Surrogate-model predictions

ML-r2SCAN+rVV10 run on N-terminated TaN (11−21) (ε-TaN type)–Ba (110) interface (remark: this method has passed no lab check, and failed one on pairs that react) finished: work of interfacial separation per unit area = 2.26 J m-2
ML-r2SCAN+rVV10 run on lithiophosphate-structured Li3PO4 (010)–RuAl (110) interface (remark: this method failed a lab check: a work of adhesion's change between two substrates) finished: work of interfacial separation per unit area = 0.79 J m-2
ML-r2SCAN+rVV10 run on P4/mmm NbIr(100) on P4/mcc TaTe4(110) finished: interface separation energy = 2.37 J m-2
ML-r2SCAN+rVV10 run on HfGe2 (010)/LuRh2 (111) finished: interface separation energy = 3.82 J m-2